Approximate values from a learned model for possibly hypothetical materials.

ML-GW (G₀W₀@r²SCAN) run on VSr2O3 [P23] finished: predicted band gap = 2.06 eV
ML-DFT-r2SCAN run on Re3Mo(100) surface [Fm-3m] finished: r²SCAN adsorption energy of NH3 = -1.14 eV